A fitted model's guesses (not first-principles results):

ML-r²SCAN+rVV10 with HSE06 band edges gives Fm-3m PbSe(100) on Pnma Sb2Se3(100) a valence band lineup (PbSe measured from Sb2Se3) of 1.0 eV.
ML-r²SCAN+rVV10 with HSE06 band edges predicts that the tetragonal CoF2 (101)/cubic ScN (100) interface has a valence band lineup (CoF2 measured from ScN) of -2.3 eV.
ML-r²SCAN+rVV10 with HSE06 band edges predicts that the rhombohedral NaHoS2 (10-14)/cubic ZnS (110) interface (remark: 4f levels left out) has a valence band lineup (NaHoS2 measured from ZnS) of -0.2 eV.
ML-r²SCAN+rVV10 with HSE06 band edges predicts that the cubic AlSb (110)/rhombohedral Ba2NF (10-14) interface has a valence band lineup (AlSb measured from Ba2NF) of 0.5 eV.